# Estimates from a network trained on simulations for materials that may not exist

Calculations on FeZr6Si2 (P-62m) with ML-r2SCAN, quasi-harmonic to first order yield a mean linear thermal expansion at 300 K by r2SCAN of 8 10⁻⁶/K. With ML-r2SCAN+rVV10, we obtain for LaMn2P4 (Cmc21) a mean linear thermal expansion at 300 K of 11 ppm/K. Calculations on VAcO4 (P2_1/c) with ML-DFT (r2SCAN) yield a mean linear thermal expansion at 300 K of 8 ppm/K. Calculations on Sn2Ac2O7 (Fd-3m) with ML-r2SCAN, quasi-harmonic to first order yield a mean linear thermal expansion at 300 K by r2SCAN of 7 10⁻⁶/K. Calculations on Ir3AuB2 (P6_422) with ML-DFT (r2SCAN) yield a mean linear thermal expansion at 300 K of 7 ppm/K. Calculations on Ti2GeN (P63/mmc) with ML-r2SCAN+rVV10, quasi-harmonic to first order yield a mean linear thermal expansion at 300 K by r2SCAN of 9 10⁻⁶/K. With ML-r2SCAN+rVV10, quasi-harmonic to first order, we obtain for Zn2ZrS4 (I-42m) a mean linear thermal expansion at 300 K by r2SCAN of 7 10⁻⁶/K. Calculations on PdTa3O2 (P6_3/mmc) with ML-DFT (r2SCAN) yield a mean linear thermal expansion at 300 K of 7 ppm/K. With ML-DFT (r2SCAN), we obtain for ZrHfO4 (P2_1) a mean linear thermal expansion at 300 K of 7 ppm/K. With ML-r2SCAN, quasi-harmonic to first order, we obtain for Th4YN5 (R-3m) a mean linear thermal expansion at 300 K by r2SCAN of 7 10⁻⁶/K. With ML-r2SCAN, quasi-harmonic to first order, we obtain for YNa3Si6O15 (C2/m) a mean linear thermal expansion at 300 K by r2SCAN of 7 10⁻⁶/K. Calculations on SrCa6O17P4 (R-3m) with ML-r2SCAN, quasi-harmonic to first order yield a mean linear thermal expansion at 300 K by r2SCAN of 12 10⁻⁶/K. Calculations on NiDyB4 (Pbam) with ML-r2SCAN, quasi-harmonic to first order yield a mean linear thermal expansion at 300 K by r2SCAN of 7 10⁻⁶/K. With ML-DFT (r2SCAN), we obtain for Cr4GaLiS8 (C2/c) a mean linear thermal expansion at 300 K of 9 ppm/K. With ML-r2SCAN, quasi-harmonic to first order, we obtain for Sn2Ir9Mg (P-4m2) a mean linear thermal expansion at 300 K by r2SCAN of 8 10⁻⁶/K. Calculations on HgZnTe2 (P-4m2) with ML-r2SCAN+rVV10 yield a mean linear thermal expansion at 300 K of 7 ppm/K. Calculations on KCs4Ca4As4O16F (P1) with ML-r2SCAN, quasi-harmonic to first order yield a mean linear thermal expansion at 300 K by r2SCAN of 16 10⁻⁶/K. With ML-DFT (r2SCAN), we obtain for C13H17BrO3 (P2_1) a mean linear thermal expansion at 300 K of 25 ppm/K. With ML-r2SCAN, quasi-harmonic to first order, we obtain for LaZr4N5 (I4/m) a mean linear thermal expansion at 300 K by r2SCAN of 8 10⁻⁶/K. With ML-r2SCAN, quasi-harmonic to first order, we obtain for NbThN3 (Pnma) a mean linear thermal expansion at 300 K by r2SCAN of 11 10⁻⁶/K. With ML-DFT (r2SCAN), we obtain for Co2SrGe2 (I4/mmm) a mean linear thermal expansion at 300 K of 13 ppm/K. Calculations on Ag3Sc4Te5 (C2/m) with ML-r2SCAN+rVV10, quasi-harmonic to first order yield a mean linear thermal expansion at 300 K by r2SCAN of 17 10⁻⁶/K. With ML-DFT (r2SCAN), we obtain for RbZrTlCu2S4 (P-6m2) a mean linear thermal expansion at 300 K of 19 ppm/K. Calculations on Al3Te4 (C2/m) with ML-r2SCAN, quasi-harmonic to first order yield a mean linear thermal expansion at 300 K by r2SCAN of 15 10⁻⁶/K.